Machine-learning estimates, not calculations

At the ML-HSE06 hybrid DFT level, B on C's site next to interstitial Na in 4H-SiC (P63mc) (remark: shallow levels aren't counted) shows a transition level above valence band (+1/0) of 0.21 eV.